Approximate values from a learned model for possibly hypothetical materials:

tetragonal AcBa2F4H8K2Sm [P-4, No. 81] by ML-r2SCAN meta-GGA (remark: 4f levels left out) -> predicted band gap 3.2 eV